Approximate values from a learned model for possibly hypothetical materials (not first-principles results).

With ML-DFT-r2SCAN, we obtain for CaGeSc (P4/nmm) a plasma frequency of 1.07 eV.

Calculations on La2Sc3Pd4 (P21/c) with ML-DFT-r2SCAN yield a plasma frequency of 1.91 eV.